Machine-learning estimates, not calculations

{"compound": "Pnma MoGe2(101) on P6/mmm BaAg5(11-21)", "method": "ML-r2SCAN+rVV10", "ideal work of separation (W_sep) [J/m^2]": 2}
{"compound": "hexagonal WN(10-10) on a cubic KMgF3(110) substrate", "method": "ML-r2SCAN+rVV10", "remark": "this method failed a lab check: work of separation", "ideal work of separation (W_sep) [J/m^2]": 0.7}
{"compound": "cubic TmMg(110) on a cubic Cu3TaS4(110) substrate", "method": "ML-r2SCAN+rVV10", "remark": "this method failed a lab check: work of separation", "ideal work of separation (W_sep) [J/m^2]": 2}
{"compound": "P63/mmc Cd(0001) on I4/mcm Ta2Si(112)", "method": "ML-r2SCAN+rVV10", "ideal work of separation (W_sep) [J/m^2]": 2.1}
{"compound": "Cmcm YSi(010) on P21/m MoTe2(001)", "method": "ML-r2SCAN+rVV10", "ideal work of separation (W_sep) [J/m^2]": 1.3}
{"compound": "antifluorite Rh2P(110) on a tetragonal NdOBr(001) substrate", "method": "ML-r2SCAN+rVV10", "remark": "this method failed a lab check: work of separation", "ideal work of separation (W_sep) [J/m^2]": 0.4}
{"compound": "hexagonal Ti(0001) on an α-Ti3SiC2(0001) substrate", "method": "ML-r2SCAN+rVV10", "ideal work of separation (W_sep) [J/m^2]": 5.5}
{"compound": "β-Ta2N(10-10) on an A15 W(100) substrate", "method": "ML-r2SCAN+rVV10", "ideal work of separation (W_sep) [J/m^2]": 6.1}